| formula | symmetry | functional | estimated band gap volume deformation potential [eV] |
|---|---|---|---|
| SrMnPtO₆ (strontium manganese platinum oxide) | P312, trigonal | ML-r2SCAN | 0.18 |
| AgLaC₂N₄ | P2₁/m, monoclinic | ML-r2SCAN | 0.16 |
| CsGdTiO₄ (cesium gadolinium titanium oxide) | P4/nmm, tetragonal | ML-r2SCAN | -1.87 |
| CaSr₂AsN | P4/mmm, tetragonal | ML-r2SCAN+rVV10 | 0.94 |
| Na₁₈Mg₄Zr₈O₂₉ (sodium magnesium zirconium oxide) | P1̄, triclinic | ML-r2SCAN | -4.45 |
| Rb₅NbO₅ (rubidium niobium oxide) | P6̄m2, hexagonal | ML-r2SCAN | -1.87 |
| SnGeRhO6 | P42nm | ML-r2SCAN+U | -0.19 |
| C₈H₈AgV₃O₃ | P1̄, triclinic | ML-r2SCAN+rVV10 | 0.42 |
| Ca₅SbPSO | Immm, orthorhombic | ML-r2SCAN+rVV10 | 1.53 |
| Zn4TeSe2O | I-42m | ML-r2SCAN | -3.20 |
| CsP₂H₃O₆ | Pnma, orthorhombic | ML-r2SCAN | -3.27 |
| Mg₂Se₃O₈ | C2/c, monoclinic | ML-r2SCAN | 0.60 |
| Na6NiO4 | Cmc21 | ML-r2SCAN+U | -0.41 |
| MgHg₂As₂ (magnesium mercury arsenide) | P3̄m1, trigonal | ML-r2SCAN | -1.19 |
| C₁₁H₁₄OMo | P1̄, triclinic | ML-r2SCAN+rVV10 | 0.15 |
| Te₆Bi₂SbP | P312, trigonal | ML-r2SCAN+rVV10 | 3.29 |